A fitted model's guesses for known or invented materials (not calculations):

1. CdSe0.625S0.375/Al0.375Ga0.625As0.375Sb0.625 heterostructure, (001) orientation, at the in-plane lattice constant of AlAs0.55Sb0.45: ML-HSE06 + spin-orbit coupling (remark: this method failed a lab check) hole barrier from the first layer into the second -1.34 eV
2. aluminum phosphide/In0.3125Al0.5Ga0.1875As0.25P0.75 heterostructure, (110) orientation, at the in-plane lattice constant of GaAs: ML-HSE06 + spin-orbit coupling (remark: this method failed a lab check) hole barrier from the first layer into the second -0.32 eV
3. Mg0.0625Zn0.9375Se/Ga0.5In0.5As heterostructure, (001) orientation, at the in-plane lattice constant of InP: ML-HSE06 + spin-orbit coupling (remark: this method failed a lab check) hole barrier from the first layer into the second -0.79 eV
4. In0.6875Ga0.3125As0.5P0.5/In0.5Al0.25Ga0.25As0.3125P0.6875 on InP(001): ML-HSE06 + spin-orbit coupling (remark: this method failed a lab check) hole barrier from the first layer into the second 0.12 eV
5. AlSb0.5P0.5/In0.125Al0.75Ga0.125As0.625Sb0.375 heterostructure, (001) orientation, at the in-plane lattice constant of InP: ML-HSE06 + spin-orbit coupling (remark: this method failed a lab check) hole barrier from the first layer into the second -0.16 eV
6. Al0.375Ga0.625N/In0.0625Al0.9375N on GaN(0001): ML-HSE06 + spin-orbit coupling (remark: this method failed a lab check) hole barrier from the first layer into the second 0.27 eV
7. In0.5625Al0.4375As/InP on GaSb(001): ML-HSE06 + spin-orbit coupling (remark: this method failed a lab check) hole barrier from the first layer into the second 0.15 eV
8. In0.0625Ga0.9375As0.6875Sb0.3125/InP on GaP(001): ML-HSE06 + spin-orbit coupling (remark: this method failed a lab check) hole barrier from the first layer into the second 0.85 eV